Estimated by a model fitted to DFT

Q: What does ML-estimated r²SCAN+rVV10 give for chalcopyrite AgAlTe2(110) with a tetragonal MoO2(100) overlayer (remark: this method failed a lab check: work of separation)?
A: The work of separation per unit area is 0.42 J m-2.

Q: What does ML-estimated r²SCAN+rVV10 give for Fd-3m LiZn(100) on P63/mmc MgMoN2(10-12) (remark: this method failed a lab check: work of separation)?
A: The work of separation per unit area is 2.23 J m-2.